ML-r²SCAN+rVV10 gives Ca₂TiNi₄PoSe₄ in Pmn2₁ an estimated bandgap energy of 0.00 eV.